A fitted model's guesses.

With ML-r2SCAN, we obtain for HoNiSn [#62] a cell volume per atom of 19.9 Å³ per atom.

Calculations on MgZrAuIn [#47] with ML-r2SCAN yield a N(E_F) of 0.513 per eV per atom.

With ML-r2SCAN+rVV10, we obtain for Cs2Ti2S9 [R3] a vibrational Helmholtz free energy at 200 K of 14.8 meV atom⁻¹.

With ML-r2SCAN, we obtain for La₄Cr₃Zn₂ [#164] a ρ × λ (worst axis) of 47.6 ×10⁻¹⁶ Ω m².